Crystal  Space group  Case  Functional  Remark  Result
La2InSn  Amm2, #38  (102) facet  ML-RPBE  -  DFT (RPBE) adsorption energy for O* -2.23 eV
amorphous Al58Si23La12Hf7 oxynitride with 46% N  -  -  ML-r2SCAN+rVV10  a learned potential made the glass  formation energy per atom (E_form) -2.35 eV/atom
SrTa6O16  Cm  at 300 K  ML-DFT-r2SCAN  -  κ_L (isotopically pure) 2.49 W/mK
Ni3Sb2Tl2  P63/mcm  (11-22) surface  ML-RPBE  -  DFT (RPBE) adsorption energy for O* 0.88 eV